Calculated results with some random noise added

With approximate hybrid DFT (HSE06), we obtain for the complex formed by a F substitutional on O and a Nb substitutional on Hf in monoclinic HfO2 (remark: some electrons of F_O–Nb_Hf(-3) may be the host's own) an ε(0/−3) − Ev of 5.64 eV.